Surrogate-model predictions

estimated r2SCAN+rVV10 predicts that a cubic SrTl (110)/tetragonal AgInS2 (110) junction (remark: this method failed a lab check: work of separation) has an ideal work of separation of 1.5 J m-2.
estimated r2SCAN+rVV10 gives an orthorhombic NiSi (011)/antifluorite Na2O (111) junction (remark: this method failed a lab check: work of separation) an ideal work of separation of 1.5 J m-2.
estimated r2SCAN+rVV10 gives an orthorhombic Ni2Si (100)/α-Co2Si (001) junction an ideal work of separation of 4.4 J m-2.
estimated r2SCAN+rVV10 gives a CsCl-type ErMg (110)/hexagonal Pt2Ge (10-10) junction an ideal work of separation of 3.9 J m-2.
estimated r2SCAN+rVV10 predicts that a monoclinic MoO2 (010)/bcc Cr (111) junction has an ideal work of separation of 2.8 J m-2.
estimated r2SCAN+rVV10 predicts that a tetragonal MnO2 (100)/tetragonal CdSnP2 (110) junction has an ideal work of separation of 1.2 J m-2.
estimated r2SCAN+rVV10 gives an orthorhombic ScAlO3 (100)/Nowotny–Juza LiZnN (110) junction an ideal work of separation of 1.9 J m-2.
estimated r2SCAN+rVV10 predicts that a cubic antiperovskite Sr3BiN (110)/polar orthorhombic ZrO2 (110) junction has an ideal work of separation of 1.6 J m-2.
estimated r2SCAN+rVV10 gives Fm-3m TaN(100) on P-4m2 InGaAs2(100) [zincblende (110)] (remark: this method failed a lab check: work of separation) an ideal work of separation of 1.3 J m-2.
estimated r2SCAN+rVV10 gives a tetragonal MgH2 (110)/cubic ZrO2 (111) junction an ideal work of separation of 1 J m-2.
estimated r2SCAN+rVV10 gives a trigonal La2O2Se (0001)/tetragonal TlSe (100) junction an ideal work of separation of 0.4 J m-2.
estimated r2SCAN+rVV10 predicts that a cubic MgPd (100)/cubic NbO (100) junction has an ideal work of separation of 3.3 J m-2.
estimated r2SCAN+rVV10 gives a TaN (10-10) (P-6m2)/cubic BaZrO3 (100) junction (remark: this method failed a lab check: work of separation) an ideal work of separation of 1.7 J m-2.
estimated r2SCAN+rVV10 gives P4/mbm Hf3Ge2(100) on P63/mmc Ru(0001) an ideal work of separation of 4.2 J m-2.
estimated r2SCAN+rVV10 predicts that a tetragonal FeNi (101)/tetragonal CrO2 (110) junction has an ideal work of separation of 1.9 J m-2.
estimated r2SCAN+rVV10 predicts that a t-HfO2 (001)/cubic Cs2TeBr6 (100) junction has an ideal work of separation of 0.2 J m-2.
estimated r2SCAN+rVV10 gives an orthorhombic BaBr2 (001)/orthorhombic RuGa2 (001) junction an ideal work of separation of 0.8 J m-2.
estimated r2SCAN+rVV10 predicts that a cubic TbHg (111)/orthorhombic CsS (010) junction (remark: this method failed a lab check: work of separation) has an ideal work of separation of 1.8 J m-2.
estimated r2SCAN+rVV10 predicts that a Ti (0001)/ZrO2 (100) (polar orthorhombic hafnia structure) stack (remark: this method failed a lab check: a work of adhesion's change between two substrates) has an ideal work of separation of 3.2 J m-2.
estimated r2SCAN+rVV10 gives a hexagonal Mg (10-10)/orthorhombic BiTi8O7 (010) junction an ideal work of separation of 1.2 J m-2.
estimated r2SCAN+rVV10 gives a cubic Laves phase YRh2 (111)/cubic SrSe (100) junction (remark: this method failed a lab check: work of separation) an ideal work of separation of 1.4 J m-2.
estimated r2SCAN+rVV10 gives a cubic MgPd (110)/CsCl-type HoMg (110) junction an ideal work of separation of 2.3 J m-2.
estimated r2SCAN+rVV10 predicts that a hexagonal VP (10-10)/FeB-type TiB (101) junction has an ideal work of separation of 3.4 J m-2.
estimated r2SCAN+rVV10 gives a hexagonal ZrNi3 (10-11)/cubic CeO2 (111) junction (remark: this method failed a lab check: work of separation) an ideal work of separation of 2.6 J m-2.